Learned estimates of DFT results

crystal, method, remark, predicted Tauc optical gap [eV]
a-Y₄₂.₄Ca₃.₇O₂₆.₉N₂₆.₉, ML-r2SCAN with HSE06's shift, a learned potential made the glass; this method failed a lab check, 2.85
a-(Ca₀.₅₆Zn₀.₄₄)O, ML-r2SCAN with HSE06's shift, a learned potential made the glass; this method failed a lab check, 3.23